amorphous Sn0.68Zn0.28Hf0.04O1.72; ML-r²SCAN (remark: a learned potential made the glass); static dielectric constant 14.9
amorphous Si0.51Ba0.42Al0.07O1.54; ML-r²SCAN (remark: a learned potential made the glass); static dielectric constant 9.8
amorphous Hf43Zr35Al22 oxide; ML-r²SCAN (remark: a learned potential made the glass); static dielectric constant 18.7
amorphous Sn0.47Ga0.34Ti0.19O1.83; ML-r²SCAN (remark: a learned potential made the glass); static dielectric constant 15.0
amorphous Ta42Sn37Sc21 oxide; ML-r²SCAN (remark: a learned potential made the glass); static dielectric constant 16.9
amorphous Zr0.43Bi0.34Ti0.23O1.83; ML-r²SCAN (remark: a learned potential made the glass); static dielectric constant 26.0
amorphous In54Hf32Sn14 oxide; ML-r²SCAN (remark: a learned potential made the glass); static dielectric constant 17.0
amorphous Al0.8Ta0.11Zr0.09O1.66; ML-r²SCAN (remark: a learned potential made the glass); static dielectric constant 11.0
amorphous Hf85Ta15 oxynitride with 50% N; ML-r²SCAN (remark: a learned potential made the glass); static dielectric constant 25.5
amorphous Sn0.37Zn0.34Al0.29O1.51; ML-r²SCAN (remark: a learned potential made the glass); static dielectric constant 12.7
amorphous Hf0.51Sb0.28Te0.21; ML-r²SCAN (remark: a learned potential made the glass); static dielectric constant 19.2
amorphous Al0.04Si0.72H0.24 (2.162 g/cc); ML-r²SCAN (remark: a learned potential made the glass); static dielectric constant 13.8
amorphous Si0.55B0.27Al0.18O1.78; ML-r²SCAN (remark: a learned potential made the glass); static dielectric constant 4.10
amorphous Ni88Hf12 oxide; ML-r²SCAN (remark: a learned potential made the glass); static dielectric constant 13.7
amorphous Si55C20B14O11 at 2.380 g/cm³; ML-r²SCAN (remark: a learned potential made the glass); static dielectric constant 15.1
amorphous Sn0.6Zn0.23Hf0.11Si0.06O1.77; ML-r²SCAN (remark: a learned potential made the glass); static dielectric constant 14.5